Rough figures, taken from calculations and perturbed at random

[approximate HSE06] alpha-quartz SiO2, single P atom replacing Si with the Ge-on-Si substitution as its nearest neighbour: binding energy in the neutral charge state = 0.95 eV
[approximate HSE06] monoclinic HfO2 in P21/c, Sn substituting for Hf as a nearest neighbour of the Mg_Hf substitutional defect: binding energy for Mg_Hf(-2) + Sn_Hf(-2) → Mg_Hf–Sn_Hf(-4) = -0.99 eV
[approximate HSE06] diamond, Ge_C-V_C complex: ε(0/-1) above the valence band maximum = 1.1 eV
[approximate HSE06] wurtzite GaN, Mn at a site normally held by Ga in the first coordination shell of Li at a site normally held by Ga: -1/-2 charge-state transition energy above the VBM = 1.86 eV